Approximate values from a learned model for possibly hypothetical materials (not simulated directly).

| compound | symmetry | system | functional | remark | defect formation energy at the valence band maximum (q = +1) [eV] |
|---|---|---|---|---|---|
| AgMgGaSe3 | Cm, no. 8 | H atom occupying a Se lattice site, under the most favorable growth conditions for the defect | ML-r2SCAN+rVV10 with HSE06 band edges | further charges may be stable | 1.67 |